# Learned estimates of DFT results for materials that may not exist

ML-hybrid DFT (HSE06) run on RbCuSe₄(001) (#19), from the bulk band edges finished: electron affinity = 2.6 eV
ML-r2SCAN + SOC run on AuSF (#2) finished: conduction spin splitting coefficient α = 0.000 eV Å